The following values are all machine-learning estimates of the named functional's results, rather than calculations or measurements. Some random noise has been added.

For Cu(111) bonded to VB(101) with 11.8 atoms/nm² of O in between (remark: this method has passed no lab check, and failed one on pairs that react), the relaxed interfacial work of separation at the estimated r2SCAN+rVV10 level of theory is 0.9 J m⁻².
With exchange and correlation described by estimated DFT-r2SCAN, the work of adhesion (energy per area to part the interface into relaxed surfaces, leaving the impurity where the energy is lower) for the W(110)/Nb2O5(111) interface with 9.9 atoms/nm² of F (remark: not checked against measurements) is 0.2 J m⁻².
The value we adopt for the estimated DFT-r2SCAN interfacial work of separation of the Mg(0001)/V-terminated V3Si(001) junction incorporating 0.92 ML of O (remark: not checked against measurements) is 1.3 J m⁻².
In estimated r2SCAN+rVV10, the work of separation associated with the Al3Sc(111)/TaSi2(0001) interface after the addition of Cl impurities at 1.0e15 cm⁻² (remark: this method has passed no lab check, and failed one on pairs that react) is 1.19 J m⁻².
The estimated DFT-r2SCAN number for the film-substrate work of separation (including relaxation, with the impurity remaining on the surface where it is more stable) of Pt(111)/B-terminated TiB2(0001) with Zr impurities at 9.0e14 cm⁻² between film and substrate (remark: not checked against measurements) is 3.8 J m⁻².
The estimated DFT-r2SCAN prediction for the relaxed separation work of B-terminated ZrB2(0001) coated with Sc(0001), with 11.5 Cl atoms per square nanometre at the boundary (remark: not checked against measurements) is about 0.1 J m⁻².
Using estimated r2SCAN+rVV10, we find that the relaxed work of adhesion for the K(110)/C-terminated W2C(110) interface after the addition of H at a dose of 2.5e14 cm^-2 (remark: this method has passed no lab check, and failed one on pairs that react) is 1.55 J m⁻².
In estimated DFT-r2SCAN, the relaxed separation work (lower of the values for leaving the impurity on the film or on the substrate) associated with the Al(111)/TaB(111) stack with an amount of Cr equivalent to 0.62 ML between the layers (remark: not checked against measurements) is 4.2 J m⁻².
Note on the Na(110)/corundum-type Al2O3(0001) interface with 1.0e15 H atoms per square centimetre (remark: not checked against measurements): relaxed film-substrate work of separation with estimated DFT-r2SCAN is 1.67 J m⁻².
